Approximate values from a learned model for materials that may not exist (not first-principles results)

## HgP2 (P63/mmc)
ML-r²SCAN and r²SCAN+rVV10 results
εs: 20.7

## K3TcO4(OH)2·2H2O (P21/c)
ML-DFT (r2SCAN) results
εs: 6.6

## CrTa2Sb2SO12 (C2/m)
ML-r²SCAN+U and HSE06 results
εs: 21.3

## MgLaSrSbO6 (Pc)
ML-DFT (r2SCAN) results
εs: 16.9

## K2Rb2Ca3Ga6Sn2 (I4mm)
ML-HSEsol results
εs: 17.7

## BiLaO3 (Pnma)
ML-r²SCAN+U, with HSE06's ε∞ results
εs: 27.4

## Zn2Lu4CeSr6O16 (P1)
ML-r²SCAN and HSE06 results
εs: 19.2

## Sr2Mg7Ni8Ru2PbO24 (C2/m)
ML-r²SCANh results
εs: 16.0